Surrogate-model predictions

Crystal; Theory; Remark; Ideal work of separation [J/m2]
orthorhombic zinc orthostannate (001) [spinel (100)] on an orthorhombic YCuS₂(100) substrate; ML-r2SCAN+rVV10; -; 0.86
tetragonal Ta₃B₂(110) on an orthorhombic V₃B₄(001) substrate; ML-r2SCAN+rVV10; -; 5.19
tungsten(110) [Im3̄m] on a cubic MgSe₂(100) substrate; ML-r2SCAN+rVV10; this method failed a lab check: work of separation; 2.56
barium(110) on C49-structured zirconium disilicide (001); ML-r2SCAN+rVV10; this method has passed no lab check, and failed one on pairs that react; 1.55
rhombohedral KLaO₂(0001) on a rhombohedral bismuth triiodide (0001) substrate; ML-r2SCAN+rVV10; -; 0.25
hexagonal magnesium(101̄1) on a hexagonal zirconium(101̄1) substrate; ML-r2SCAN+rVV10; -; 2.45
cubic gold(111) on a cubic aluminum antimonide (110) substrate; ML-r2SCAN+rVV10; this method failed a lab check: work of separation; 1.45
tetragonal NbIr(110) on a rhombohedral nickel subsulfide (101̄1) substrate; ML-r2SCAN+rVV10; -; 3.38
cubic Pd₃Sn(100) on a tetragonal Zr₃Te(100) substrate; ML-r2SCAN+rVV10; -; 3.63
Fm-3m SrCl2(110) on Pm-3m RbGeI3(110); ML-r2SCAN+rVV10; -; 0.25
cadmium(0001) on CrB-structured niobium monoboride (010); ML-r2SCAN+rVV10; this method has passed no lab check, and failed one on pairs that react; 2.62
orthorhombic iridium monosilicide (101) on a cubic tetrairon nitride (110) substrate; ML-r2SCAN+rVV10; -; 3.49
Rh(001) on WO3(−101) (monoclinic tungsten trioxide structure); ML-r2SCAN+rVV10; this method failed a lab check: a work of adhesion's change between two substrates; 0.99
Sr(111) on ZrO2(001) (tetragonal zirconia structure); ML-r2SCAN+rVV10; this method failed a lab check: a work of adhesion's change between two substrates; 1.38
hexagonal zinc(0001) on a monoclinic Ta₆S(001) substrate; ML-r2SCAN+rVV10; -; 3.4
cubic FeCo(110) on a trigonal aluminum phosphate (0001) substrate; ML-r2SCAN+rVV10; this method failed a lab check: work of separation; 1.41